Estimates for ideal, clean interfaces

surrogate r²SCAN+rVV10 gives a cubic cobalt monosilicide (110)/monoclinic hafnium triselenide (001) stack (remark: this method failed a lab check: work of separation) a work of separation of 0.7 J/m².
surrogate r²SCAN+rVV10 gives a hexagonal PtSb(10-10)/tetragonal molybdenum disilicide (101) stack a work of separation of 2.1 J/m².
surrogate r²SCAN+rVV10 gives a tetragonal dihafnium silicide (001)/tetragonal molybdenum disilicide (001) stack a work of separation of 4.4 J/m².
surrogate r²SCAN+rVV10 predicts that a cubic YPd<sub>3</sub>(100)/cubic LaZn(100) stack has a work of separation of 3.5 J/m².
surrogate r²SCAN+rVV10 gives Al(111) on VN(001) (rock salt structure) (remark: this method has passed no lab check, and failed one on pairs that react) a work of separation of 1.4 J/m².
surrogate r²SCAN+rVV10 predicts that a 3C-Ag(100)/tetragonal Ti<sub>4</sub>O<sub>5</sub>(001) stack has a work of separation of 1.4 J/m².
surrogate r²SCAN+rVV10 predicts that a cubic lanthanum hafnate (110)/half-Heusler DyNiSb(110) stack has a work of separation of 1 J/m².
surrogate r²SCAN+rVV10 predicts that a body-centered cubic molybdenum(100)/vacancy-ordered double perovskite cesium zirconium chloride (100) stack (remark: this method failed a lab check: work of separation) has a work of separation of 0.4 J/m².
surrogate r²SCAN+rVV10 predicts that Im-3m Fe(100) on Pm-3n V3Sb(111) has a work of separation of 4.5 J/m².
surrogate r²SCAN+rVV10 predicts that a tetragonal niobium tetratelluride (110)/chalcopyrite silver aluminum telluride (101) stack (remark: this method failed a lab check: work of separation) has a work of separation of 0.3 J/m².
surrogate r²SCAN+rVV10 predicts that a hexagonal hafnium diboride (10-11)/ζ-Fe2N-type ditungsten carbide (101) stack has a work of separation of 4.3 J/m².
surrogate r²SCAN+rVV10 gives a tetragonal silver indium sulfide (110)/Nowotny–Juza lithium zinc phosphide (110) stack a work of separation of 1.4 J/m².
surrogate r²SCAN+rVV10 predicts that a tetragonal tin dioxide (110)/orthorhombic Ba<sub>5</sub>Sb<sub>4</sub>(100) stack has a work of separation of 1.8 J/m².
surrogate r²SCAN+rVV10 predicts that an antifluorite dirhodium phosphide (111)/H-phase Ti<sub>2</sub>AlN(0001) stack has a work of separation of 4.5 J/m².
surrogate r²SCAN+rVV10 predicts that a cubic LuPd(100)/trigonal titanium disulfide (0001) stack (remark: this method failed a lab check: work of separation) has a work of separation of 3.3 J/m².
surrogate r²SCAN+rVV10 gives a trigonal tantalum hemicarbide (01-11)/tetragonal lanthanum oxychloride (001) stack (remark: this method failed a lab check: work of separation) a work of separation of 0.6 J/m².
surrogate r²SCAN+rVV10 predicts that a rhombohedral barium hexafluorogermanate (10-10)/cubic barium fluoride (111) stack has a work of separation of 0.4 J/m².
surrogate r²SCAN+rVV10 gives a cubic gallium phosphide (111)B/cubic lithium telluride (111) stack a work of separation of 0.7 J/m².
surrogate r²SCAN+rVV10 gives a hexagonal Pt<sub>2</sub>Si<sub>3</sub>(0001)/trigonal Ti<sub>6</sub>O(0001) stack a work of separation of 4.2 J/m².
surrogate r²SCAN+rVV10 predicts that tetragonal zirconia-type zirconia(001) with a thallium(0001) overlayer (remark: this method failed a lab check: a work of adhesion's change between two substrates) has a work of separation of 0.5 J/m².
surrogate r²SCAN+rVV10 gives a pyrite copper disulfide (100)/B1 terbium monotelluride (100) stack a work of separation of 1.5 J/m².
surrogate r²SCAN+rVV10 predicts that Fd-3m LaNi2(110) on Cmcm TiSi2(010) has a work of separation of 3.6 J/m².
surrogate r²SCAN+rVV10 predicts that Fm-3m YH2(110) on P63/mmc TiSe(10-10) has a work of separation of 1.2 J/m².
surrogate r²SCAN+rVV10 gives a trigonal tantalum hemicarbide (0001)/tetragonal zirconium trialuminide (001) stack a work of separation of 4.3 J/m².